Estimates, from a fitted model

# ML-estimated electron affinity EA [eV]; ML-estimated bulk modulus [GPa]; ML-estimated θ_D [K]
SnH5CCl3N2: 3.41, 11, 200
CsHg4In5Te12: 4.45, 23, 133
Rb4BrF9: 2.16, 20, 191
Rb2BaBr4: 0.67, 16, 142
AgH: 3.40, 55, 233
strontium phosphide: 2.21, 42, 264
Ca0.75Ba0.25Se: 2.38, 48, 278
Rb3Sn2Cl7: 2.34, 14, 161
potassium auride: 2.02, 20, 147
K2O3: 2.29, 31, 283
LiC2N3: 2.35, 32, 460
Cs4K3Sn3Pd2Br21: 4.25, 12, 121
SiH6CI3N: 2.98, 10, 158
MnTe0.85Se0.15: 3.86, 39, 189
SiSe1.17O0.75: 2.87, 19, 226
PbC4H2Br4O4 (space group #61): 3.61, 12, 153